Approximate values: calculated results with some random noise added.

If approximate r²SCAN is used for Si-vacancy-assisted migration of Si-site Se in diamond-cubic Si (Fd-3m, singly positive, unpaired electrons: 1) (remark: The lowest form's or the saddle's largest moves, in the smaller cell and then in HSE06, add up to over 0.8 Å, so HSE06's value is less sure), the resulting Em (3D) is about 2.24 eV.
The E_mig along [0 0 1] that approximate HSE assigns to Zr-vacancy-assisted migration of Zr-site Ge in monoclinic ZrO2 (P21/c, net charge -4) is about 2.81 eV.
The approximate HSE prediction for the E_mig along [0 0 1] of migration of the Cr interstitial in α-quartz SiO2 (P3221, doubly positive, unpaired electrons: 4) is about 0.01 eV.
Approximate HSE puts the Em (3D) for migration of the Br interstitial in zinc-blende GaAs (F-43m, singly negative) at about 0.97 eV.
The approximate HSE data give the 2D migration barrier in the (0 0 1) plane for K migration by the interstitial mechanism in WSe2 (P63/mmc, bulk 2H, charge +1) (remark: r2SCAN's barrier changed by -0.31 eV from the smaller supercell to the larger, so it may not be converged in the cell's size) as 0.9 eV.
According to approximate r²SCAN, the Em (3D) for Br migration by the interstitial mechanism in ZnTe (F-43m, zinc-blende, charge +1) (remark: The final single points moved r2SCAN's barrier by -0.15 eV, so it depends on the k-points, or on which electronic state a run finds) equals 0.37 eV.
The short answer is that the approximate HSE 2D migration barrier in the (0 0 1) plane for As-vacancy-assisted migration of As-site Se in ordered zinc-blende InGaAs2 (P-4m2, doubly positive) (remark: The guest and the vacancy have formal charges of one sign, so they may repel, and be kept together only by the definition) is 3.14 eV.
The approximate r²SCAN value of the 2D migration barrier in the (0 0 1) plane for F migration by the interstitial mechanism in SiC (P63mc, 4H, charge +1) is about 1.93 eV.
The approximate HSE number for the Em (3D) of Be migration by the interstitial mechanism in InP (F-43m, zinc-blende, charge +2) is about 0.8 eV.
The approximate HSE prediction for the Em (3D) of Na migration by the interstitial mechanism in TiO2 (I41/amd, anatase, charge +1) is about 1.0 eV.
The approximate r²SCAN E_mig along [0 0 1] for migration of the Sn interstitial in orthorhombic Si2N2O (Cmc21, net charge 0) is 1.17 eV.
For Cu migration by the interstitial mechanism in YF3 (Pnma, orthorhombic, charge +2, unpaired electrons: 1), we find the approximate r²SCAN E_mig along [0 1 0] to be 1.7 eV.
